Surrogate-model predictions

Task: estimate the ML-predicted HSE06 result for the Ca_Hf-Cr_i complex in m-HfO2.
Answer: binding energy at E_F = mid-gap 1.43 eV

Q: What does surrogate HSE06 give for interstitial Cr as a nearest neighbour of a single F interstitial in 4H-SiC (P63mc)?
A: The pair binding energy (Cr_i(+2) + F_i(-1) → Cr_i–F_i(+1)) is 1.62 eV.

Task: estimate the estimated hybrid DFT (HSE06) result for vanadium at an interstitial site paired with a vacant O site in alpha-quartz silica.
Answer: complex binding energy (neutral defects, positive if bound) 1.23 eV